H14C14SN3 in #2, temperature: 300; ML-r²SCAN+rVV10; Tr(κL)/3 of the isotopically pure material at 300 K (BTE, r2SCAN functional) 1.6 W/m·K
KNa3Al4Zn8S16 in #121, at T = 300 K; ML-r²SCAN; isotopically pure lattice thermal conductivity 2.2 W/m·K
Cu2MgSiTeS3 in #31, temperature: 300; ML-r²SCAN; Tr(κL)/3 of the isotopically pure material at 300 K (BTE, r2SCAN functional) 4 W/m·K
Ag2YLaSe4 in #146; ML-r²SCAN+rVV10; Tr(κL)/3 of the isotopically pure material at 300 K (BTE, r2SCAN functional) 0.6 W/m·K
NaBa2IO6 in Fm-3m, at 300 K; ML-r²SCAN; isotopically pure lattice thermal conductivity 3 W/m·K
SrCaSe2 in C2/m, at 300 K; ML-r²SCAN+rVV10; isotopically pure lattice thermal conductivity 8 W/m·K
KBS2O8 in P4/ncc, at 300 K; ML-r²SCAN; isotopically pure lattice thermal conductivity 1.9 W/m·K
ZnCrO(PO4) in #15, at T = 300 K; ML-r²SCAN+U; isotopically pure lattice thermal conductivity 4 W/m·K
CsDyZnTe3 in #63, at T = 300 K; ML-r²SCAN+rVV10; isotopically pure lattice thermal conductivity 1.1 W/m·K
C20H19ClN2O in #1; ML-r²SCAN; Tr(κL)/3 of the isotopically pure material at 300 K (BTE, r2SCAN functional) 1.4 W/m·K
BaPt2S4 in P21/m, at 300 K; ML-r²SCAN; isotopically pure lattice thermal conductivity 3.1 W/m·K
KCuGeSe3 in #17; ML-r²SCAN; Tr(κL)/3 of the isotopically pure material at 300 K (BTE, r2SCAN functional) 0.9 W/m·K